Approximate values from a learned model for real and hypothetical materials (not calculations):

ML-r²SCAN gives the (010) surface of orthorhombic K2AlBi (space group #63) an ionisation energy of 2.17 eV.
ML-r²SCAN gives the (10-2) surface of monoclinic Cu3MnVSnO6 (space group #5) an ionisation energy of 4.56 eV.
ML-r2SCAN+rVV10 predicts that the (100) surface of orthorhombic MgGe2O3 (space group #63) has an ionisation energy of 5.15 eV.
ML-r²SCAN gives the (100) surface of monoclinic C2H6N4S (space group #15) an ionisation energy of 5.38 eV.
ML-r2SCAN+U gives the (0001) surface of rhombohedral PbMg2V2O8 (space group #148) an ionisation energy of 6.39 eV.
ML-r²SCAN gives the (102) surface of tetragonal ordered ZnSe0.25S0.75 (space group #121) an ionisation energy of 6.23 eV.
ML-r²SCAN predicts that the (010) surface of orthorhombic Nb2W2O11 (space group #31) has an ionisation energy of 7.82 eV.
ML-r2SCAN+rVV10 predicts that the (10-1) surface of monoclinic SnGeS3 (space group #14) has an ionisation energy of 5.62 eV.
ML-r²SCAN predicts that the (011) surface of orthorhombic KAlPaN3 (space group #63) has an ionisation energy of 3.39 eV.
ML-r²SCAN gives the (041) surface of CsPtO2 (space group Cmcm) an ionisation energy of 3.09 eV.
ML-r²SCAN gives the (110) surface of cubic Ba2BiMoO6 (space group #225) an ionisation energy of 3.94 eV.
ML-r²SCAN gives the (010) surface of monoclinic Ga24ZrSi7C8N24 (space group #8) an ionisation energy of 5.12 eV.
ML-r²SCAN predicts that the (001) surface of monoclinic Ba9Ca6SnO16 (space group #14) has an ionisation energy of 2.38 eV.
ML-r²SCAN predicts that the (100) surface of cubic potassium metaborate (space group #227) has an ionisation energy of 4.20 eV.
ML-r²SCAN gives the (010) surface of ZnGaGeN3 (space group Cc) an ionisation energy of 5.86 eV.
ML-r2SCAN+rVV10 gives the (112) surface of monoclinic Na3Ba2NpS6 (space group #12) an ionisation energy of 4.35 eV.
ML-r2SCAN+rVV10 predicts that the (100) surface of triclinic KIn3Al4Se8 (space group #1) has an ionisation energy of 5.21 eV.
ML-r²SCAN gives the (001) surface of Cu2Ti3O7 (space group P-4n2) an ionisation energy of 5.51 eV.
ML-r²SCAN predicts that the (0001) surface of rhombohedral LaLi3S3 (space group #148) has an ionisation energy of 5.14 eV.
ML-r2SCAN+rVV10 predicts that the (312) surface of orthorhombic Rb2Mg5P4 (space group #63) has an ionisation energy of 3.35 eV.
ML-r2SCAN+rVV10 gives the (001) surface of In4As3P (space group I-42m) an ionisation energy of 5.03 eV.
ML-r2SCAN+U gives the (20-1) surface of monoclinic MgNi4O5 (space group #12) an ionisation energy of 5.08 eV.
ML-r2SCAN+rVV10 gives the (20-1) surface of monoclinic BaLiGa2SiRhO8 (space group #15) an ionisation energy of 4.50 eV.
ML-r²SCAN predicts that the (101) surface of tetragonal CsNa2VO4 (space group #121) has an ionisation energy of 4.50 eV.
ML-r2SCAN+rVV10 gives the (11-28) surface of MgPo (space group P63/mmc) an ionisation energy of 4.95 eV.
ML-r²SCAN gives the (100) surface of monoclinic SiTeSe (space group #10) an ionisation energy of 5.35 eV.
ML-r²SCAN predicts that the (100) surface of orthorhombic lithium borocarbide (space group #64) has an ionisation energy of 1.98 eV.
ML-r2SCAN+U+rVV10 predicts that the (13-2) surface of monoclinic Ti2WO6 (space group #12) has an ionisation energy of 5.43 eV.
ML-r²SCAN predicts that the (001) surface of orthorhombic cesium telluride (space group #62) has an ionisation energy of 2.92 eV.
ML-r²SCAN gives the (210) surface of Gd2SnO5 (space group Pnma) an ionisation energy of 6.20 eV.
ML-r²SCAN predicts that the (211) surface of BeTiSb2 (space group I-42d) has an ionisation energy of 4.75 eV.
ML-r2SCAN+rVV10 gives the (010) surface of monoclinic CuGaPoS (space group #9) an ionisation energy of 4.95 eV.